Q: What does ML-r2SCAN and r2SCAN+rVV10 give for rhombohedral ReCSeO3F3 (R-3, rhombohedral)?
A: The electronic part of the relative permittivity (εel) is 3.15.

Q: What does ML-HSE06 give for triclinic praseodymium magnesium chromium oxide (Pr4MgCr3O12) (P-1, triclinic)?
A: The electronic part of the relative permittivity (εel) is 5.03.

Q: What does ML-HSE06 give for Y2VAsS4O4 (C2/c)?
A: The electronic part of the relative permittivity (εel) is 4.95.

Task: estimate the ML-r2SCAN result for monoclinic NaLa2SbO6 (P2_1/c, monoclinic).
Answer: electronic part of the relative permittivity (εel) 3.92